crystal; symmetry; functional; result
Rb2BiH; Pnma, orthorhombic; ML-r2SCAN+rVV10 shifted to the HSE06 gap; birefringence at long wavelengths 0.24
platinum(II) sulfide (PtS); P4_2/m, tetragonal; ML-r2SCAN; vibrational free energy (1000 K) -319 meV/atom